Estimated by a model fitted to DFT

When B2 HoRh(100) grown on tetragonal MnAl(001) is calculated with ML-predicted r²SCAN+rVV10, the W_sep is 4.1 J/m².
When tetragonal Co2B(101) grown on orthorhombic TaNi3(001) is calculated with ML-predicted r²SCAN+rVV10, the W_sep is 4.5 J/m².
We ran ML-predicted r²SCAN+rVV10 on P4/nmm WO3(001) on Pca21 HfO2(110) and found that its W_sep is 0.7 J/m².
We ran ML-predicted r²SCAN+rVV10 on tetragonal Zr3GeO8(001) grown on trigonal Cs2PtC2(11-20) and found that its W_sep is 0.8 J/m².
We ran ML-predicted r²SCAN+rVV10 on cubic SrMg(110) grown on monoclinic Ga2O3(100) (remark: this method failed a lab check: work of separation) and found that its W_sep is 1.2 J/m².
We ran ML-predicted r²SCAN+rVV10 on cubic HfW2(111) grown on trigonal CaI2(0001) (remark: this method failed a lab check: work of separation) and found that its W_sep is 0.5 J/m².
When cubic Laves phase HfMo2(111) grown on tetragonal MoSi2(101) is calculated with ML-predicted r²SCAN+rVV10, the W_sep is 4.5 J/m².
When cubic InP(110) grown on perovskite LaLuO3(100) is calculated with ML-predicted r²SCAN+rVV10, the W_sep is 1.4 J/m².
When cubic RhSi(100) grown on body-centered tetragonal In(001) is calculated with ML-predicted r²SCAN+rVV10, the W_sep is 1.8 J/m².
We ran ML-predicted r²SCAN+rVV10 on hexagonal NbN(10-10) grown on rhombohedral LiTaO3(11-20) (remark: this method failed a lab check: work of separation) and found that its W_sep is 1.9 J/m².
When Fm-3m Ag(110) on Cmc21 Cs2Se3(110) is calculated with ML-predicted r²SCAN+rVV10 (remark: this method failed a lab check: work of separation), the W_sep is 0.6 J/m².
We ran ML-predicted r²SCAN+rVV10 on fcc Cu(100) grown on tetragonal K2PtCl4(201) (remark: this method failed a lab check: work of separation) and found that its W_sep is 0.4 J/m².
We ran ML-predicted r²SCAN+rVV10 on orthorhombic Ba2ZnAs2(010) grown on cubic LiI(100) and found that its W_sep is 0.4 J/m².
When R-3m Bi4Se3(0001) on P-3m1 Sb2Te(0001) is calculated with ML-predicted r²SCAN+rVV10, the W_sep is 0.5 J/m².
We ran ML-predicted r²SCAN+rVV10 on cubic MgAu(100) grown on cubic Ca3BiN(100) (remark: this method failed a lab check: work of separation) and found that its W_sep is 1.3 J/m².
When orthorhombic ScGe(010) grown on cubic CdSe(100) is calculated with ML-predicted r²SCAN+rVV10 (remark: this method failed a lab check: work of separation), the W_sep is 1.1 J/m².
We ran ML-predicted r²SCAN+rVV10 on monoclinic BiVO4(010) grown on trigonal CaCd2P2(0001) and found that its W_sep is 0.8 J/m².
We ran ML-predicted r²SCAN+rVV10 on antiperovskite Ti3InN(100) grown on orthorhombic P2O5(100) (remark: this method failed a lab check: work of separation) and found that its W_sep is 0.6 J/m².
We ran ML-predicted r²SCAN+rVV10 on Fm-3m TaN(100) on Fddd RuAl2(111) (remark: this method failed a lab check: work of separation) and found that its W_sep is 2.3 J/m².
When Fm-3m NbC(100) on C2/m NbAs2(10-1) is calculated with ML-predicted r²SCAN+rVV10, the W_sep is 1.1 J/m².
We ran ML-predicted r²SCAN+rVV10 on kagome CoSn(20-21) grown on cubic Ir(110) and found that its W_sep is 3.9 J/m².
We ran ML-predicted r²SCAN+rVV10 on cubic Ir(111) grown on L12 Ni3Si(110) and found that its W_sep is 5 J/m².
When tetragonal Sr4As2O(001) grown on cubic BeS(100) is calculated with ML-predicted r²SCAN+rVV10, the W_sep is 1.9 J/m².
We ran ML-predicted r²SCAN+rVV10 on P213 PdGa(110) on P213 RuSi(110) (remark: this method failed a lab check: work of separation) and found that its W_sep is 3.7 J/m².
We ran ML-predicted r²SCAN+rVV10 on orthorhombic V3B4(001) grown on B2 TiRe(100) and found that its W_sep is 8.9 J/m².
We ran ML-predicted r²SCAN+rVV10 on orthorhombic W2C(010) grown on rhombohedral Cs2O(0001) (remark: this method failed a lab check: work of separation) and found that its W_sep is 0.7 J/m².
When Fm-3m CoSi2(110) on Pm-3m CoAl(110) is calculated with ML-predicted r²SCAN+rVV10, the W_sep is 3.8 J/m².
When Pbcn Mo2C(010) on Pm-3m LaPb3(110) is calculated with ML-predicted r²SCAN+rVV10, the W_sep is 2.4 J/m².
When B2 HoRh(110) grown on tetragonal W5Si3(100) is calculated with ML-predicted r²SCAN+rVV10, the W_sep is 2.9 J/m².
When hexagonal Pd2Ge(10-10) grown on bcc Mo(110) is calculated with ML-predicted r²SCAN+rVV10, the W_sep is 4.1 J/m².
When Fm-3m TbAs(100) on Cmcm CaAg(010) is calculated with ML-predicted r²SCAN+rVV10, the W_sep is 1.3 J/m².
We ran ML-predicted r²SCAN+rVV10 on Fd-3m LuIr2(111) on Fm-3m NbN(100) and found that its W_sep is 3.3 J/m².